Predictions of a model fitted to DFT for real and hypothetical materials (not first-principles results)

ML-HSE06 + spin-orbit coupling run on Ga0.5625In0.4375P–In0.1875Ga0.8125As0.75Sb0.25 heterointerface on a (110) GaAs substrate (remark: this method failed a lab check) finished: ΔE_c (In0.1875Ga0.8125As0.75Sb0.25 relative to In0.4375Ga0.5625P) = -0.25 eV
ML-HSE06 + spin-orbit coupling run on In0.125Al0.1875Ga0.6875As–Al0.5Ga0.5As0.625P0.375 heterointerface on a (001) GaAs substrate (remark: this method failed a lab check) finished: ΔE_c (Al0.5Ga0.5As0.625P0.375 relative to In0.125Al0.1875Ga0.6875As) = 0.15 eV
ML-HSE06 + spin-orbit coupling run on In0.4375Al0.5625As0.25P0.75–Al0.375Ga0.625As0.75Sb0.25 heterointerface on a (001) GaAs substrate (remark: this method failed a lab check) finished: ΔE_c (Al0.375Ga0.625As0.75Sb0.25 relative to In0.4375Al0.5625As0.25P0.75) = 0.20 eV
ML-HSE06 + spin-orbit coupling run on Cd0.3125Zn0.6875Se–In0.1875Al0.4375Ga0.375As0.8125P0.1875 heterointerface on a (001) Zn0.875Cd0.125Se substrate (remark: this method failed a lab check) finished: ΔE_c (In0.1875Al0.4375Ga0.375As0.8125P0.1875 relative to Zn0.6875Cd0.3125Se) = 0.51 eV
ML-HSE06 + spin-orbit coupling run on Ga0.0625In0.9375As–In0.3125Al0.25Ga0.4375As0.3125Sb0.6875 heterointerface on a (001) GaAs substrate (remark: this method failed a lab check) finished: ΔE_c (In0.3125Al0.25Ga0.4375As0.3125Sb0.6875 relative to In0.9375Ga0.0625As) = 0.71 eV
ML-HSE06 + spin-orbit coupling run on Ge/Si0.375Ge0.59375Sn0.03125 on Ge(001) (remark: this method failed a lab check) finished: ΔE_c (Si0.375Ge0.59375Sn0.03125 relative to Ge) = -0.16 eV
ML-HSE06 + spin-orbit coupling run on Al0.75Ga0.25As0.375Sb0.625–Al0.75In0.25As heterointerface on a (001) GaSb substrate (remark: this method failed a lab check) finished: ΔE_c (In0.25Al0.75As relative to Al0.75Ga0.25As0.375Sb0.625) = -0.29 eV
ML-HSE06 + spin-orbit coupling run on Hg0.1875Zn0.8125S0.75Te0.25–Al0.5625Ga0.4375As0.3125P0.6875 heterointerface on a (110) GaAs substrate (remark: this method failed a lab check) finished: ΔE_c (Al0.5625Ga0.4375As0.3125P0.6875 relative to Hg0.1875Zn0.8125S0.75Te0.25) = 0.47 eV
ML-HSE06 + spin-orbit coupling run on InSb0.125P0.875–In0.4375Al0.5625As0.5P0.5 heterointerface on a (001) InP substrate (remark: this method failed a lab check) finished: ΔE_c (In0.4375Al0.5625As0.5P0.5 relative to InP0.875Sb0.125) = 0.53 eV
ML-HSE06 + spin-orbit coupling run on AlAs0.125Sb0.875/InAs0.75Sb0.25 on InP(001) (remark: this method failed a lab check) finished: ΔE_c (InAs0.75Sb0.25 relative to AlAs0.125Sb0.875) = -0.99 eV
ML-HSE06 + spin-orbit coupling run on Al0.1875Ga0.8125P0.5Sb0.5–In0.0625Al0.8125Ga0.125As heterointerface on a (001) AlAs0.75P0.25 substrate (remark: this method failed a lab check) finished: ΔE_c (In0.0625Al0.8125Ga0.125As relative to Al0.1875Ga0.8125P0.5Sb0.5) = -0.10 eV
ML-HSE06 + spin-orbit coupling run on Ga0.1875In0.8125P–Ga0.875Al0.125As heterointerface on a (001) InP substrate (remark: this method failed a lab check) finished: ΔE_c (Al0.125Ga0.875As relative to In0.8125Ga0.1875P) = -0.03 eV